Estimated by a model fitted to DFT

Formula  Method  Remark  Work of separation [J/m²]
cubic Ag(100)/cubic Au(100) interface  surrogate r²SCAN+rVV10  -  2.78
Ibam V6Si5(010) on Cmc21 MoP2(010)  surrogate r²SCAN+rVV10  -  2.63
Cmcm ScSi(010) on Cmcm ZrGe2(021)  surrogate r²SCAN+rVV10  -  2.02
rhombohedral Sb(0001)/cubic LiGa(111) interface  surrogate r²SCAN+rVV10  -  0.67
trigonal TiSe2(0001)/cubic FeNi3(111) interface  surrogate r²SCAN+rVV10  -  1.54
orthorhombic La3TaO7(110)/rhombohedral TlBiTe2(0001) interface  surrogate r²SCAN+rVV10  -  0.89
tetragonal FePt(100)/orthorhombic BaAg2(011) interface  surrogate r²SCAN+rVV10  -  2
Re(0001) on RuB2(110) (ruthenium diboride structure)  surrogate r²SCAN+rVV10  this method has passed no lab check, and failed one on pairs that react  5.04